Crystal & Symmetry & Case & Functional & Remark & Result \\
\hline
tetragonal ditantalum boride (001) deposited on rhombohedral calcium carbonate (10$\bar{1}$1) & - & - & ML-r²SCAN+rVV10 with HSE06 band edges & this method failed a lab check & n-type barrier height 2.40 eV \\
Ca2MgAu3Sn4 & P-4m2 & - & ML-r²SCAN & - & estimated VBM–CBM gap 0.00 eV \\
Al$_{0.4375}$In$_{0.5625}$P/Mg$_{0.1875}$Zn$_{0.8125}$Se on GaAs(001) & - & - & ML-HSE06 + spin-orbit coupling & this method failed a lab check & conduction band lineup (Zn$_{0.8125}$Mg$_{0.1875}$Se measured from In$_{0.5625}$Al$_{0.4375}$P) -0.13 eV \\
silicon lanthanum oxynitride glass (La/(Si+La) = 0.3, N/(N+O) = 0.47) & - & - & ML-r²SCAN+rVV10 & a learned potential made the glass & Young's modulus E 114 GPa \\
ScW$_2$Cr$_4$ & I4/mmm, tetragonal & (101) surface & ML-r²SCAN & - & E$_{vac}$ − E$_F$ 3.64 eV \\
γ′-Cu$_3$Al (001) deposited on monoclinic scandium niobate (010) & - & - & ML-r²SCAN+rVV10 with HSE06 band edges & this method failed a lab check & n-type barrier height 0.82 eV \\
Os$_3$Ge$_4$As$_3$ & Im$\bar{3}$m, cubic & - & ML-r²SCAN & - & heat of formation -0.09 eV per atom \\
Cs$_2$CePu$_3$O$_{12}$ & R$\bar{3}$m, rhombohedral & - & ML-r²SCAN & - & m$_e$* 4.6 m₀ \\